Estimated by a model fitted to DFT

[ML-estimated HSE06] HfZrO4 (space group Pc), nearest-neighbor pair of Ti in place of one Hf atom and B in place of one Zr atom, an ordered alloy (remark: shallow levels aren't counted): transition level above valence band (-3/-4) = 5.56 eV
[ML-estimated HSE06] monoclinic HfO2, K_Hf-V_O complex (remark: shallow levels aren't counted): location of ε(+2/+1) above the valence band edge = 0.53 eV